Read every value below as a machine-learned estimate of what the stated method would give, not as a calculation or measurement. Some random noise has been added.

Note that the surrogate r2SCAN+rVV10 interfacial work of separation for the Ag(001)/Sr-ended SrHfO3(010) (orthorhombic perovskite structure) stack with 7.5e14 Si atoms per square centimetre between the layers (remark: this method failed a lab check: a work of adhesion's change between two substrates) is about 1.2 J/m2.
The entry for the complex formed when an extra N atom between lattice sites joins a vacancy with two N on neighbouring lattice sites in germanium (remark: all defects neutral) records the surrogate HSE06 incremental interstitial binding energy as 2.63 eV.
The surrogate r2SCAN number for the solute segregation energy (energy with the dopant at its preferred interface site less that with it in the semiconductor) of substitutional Be on the Si site in the interfacial region of LaSi2/SiGe(110) (remark: an idealized interface) is -0.9 eV.
Note on a defect pair in MoS2 (P63/mmc) with the Sb-on-S substitution next to W occupying one Mo site (remark: all defects neutral): defect-pair binding energy with surrogate HSE06 is 0.2 eV.
If you need the bulk-to-interface segregation energy for WNi4 on Si(111) with an interstitial Al atom at the interface (remark: an idealized interface), surrogate r2SCAN gives -3.3 eV.
When Te substituting for Si at the plane of contact between Y3Au2 and Si(001) (remark: an idealized interface) is treated with surrogate r2SCAN, the segregation energy (final minus initial energy as the dopant leaves the semiconductor interior for the best interface site) is -3.09 eV.
With exchange and correlation described by surrogate r2SCAN, the film-substrate work of separation (including relaxation, with the impurity remaining on the surface where it is more stable) for TiN(001) deposited over H impurities at 4.9e14 cm⁻² on molybdenum disilicide-type MoSi2(001) (remark: not checked against measurements) is 0.77 J/m².
Density functional theory with surrogate HSE06 puts the complex binding energy (sum of the two neutral formation energies minus that of the neutral pair) for monolayer WS2 containing the Cr_W substitutional defect and the W monovacancy as nearest neighbours at 0.51 eV.
Next is In substituting for Si sitting between the Rh2Ge film and the Si(001) surface (remark: an idealized interface), where surrogate r2SCAN puts the segregation energy (negative when the best interface site is more stable than a site inside the semiconductor) at -1.7 eV.
Method: surrogate r2SCAN; property: dopant segregation energy (best interface site relative to the semiconductor interior, negative if the interface is preferred); structure: Sb substituting for Ge located at the Ge(110)/LaSi boundary (remark: an idealized interface); value: -1.4 eV.
As for a film of Ni(001) on rutile-type RuO2(110) with Cl at a dose of 1.1e15 cm^-2 at the interface (remark: not checked against measurements), the separation energy per unit area (after relaxation, impurity kept on the side that minimizes the energy) with surrogate r2SCAN comes out at 0.4 J/m2.
Our surrogate HSE06 estimate of the neutral-pair binding energy (positive when the pair is more stable than its separate neutral parts) for a pair of adjacent defects in Si comprising S on a host lattice site and the Ru interstitial is about 1.32 eV.
Going by surrogate HSE06, the binding energy (neutral pair relative to its separate neutral parts, positive if bound) for the nearest-neighbour pair of an interstitial Sc atom and the C interstitial in GaN should be 2.4 eV.
